Machine-learning estimates for possibly hypothetical materials (not first-principles results)

ML-HSE06+SOC run on GaAs/Al0.625Ga0.375As on In0.1875Ga0.8125As(001) (remark: this method failed a lab check) finished: VBO (GaAs relative to Al0.625Ga0.375As) = 0.4 eV
ML-HSE06+SOC run on Si0.09375Ge0.90625/ZnSe on ZnSe(001) (remark: this method failed a lab check) finished: VBO (Si0.09375Ge0.90625 relative to ZnSe) = 1.5 eV
ML-HSE06+SOC run on GaAs0.625Sb0.375/AlAs0.5Sb0.5 on GaSb(001) (remark: this method failed a lab check) finished: VBO (GaAs0.625Sb0.375 relative to AlAs0.5Sb0.5) = 0.5 eV
ML-HSE06+SOC run on interface of In0.1875Ga0.8125As0.5625P0.4375 with Zn0.5625Mg0.4375S0.25Se0.75, pseudomorphic on In0.0625Ga0.9375As(001) (remark: this method failed a lab check) finished: VBO (In0.1875Ga0.8125As0.5625P0.4375 relative to Zn0.5625Mg0.4375S0.25Se0.75) = 1.3 eV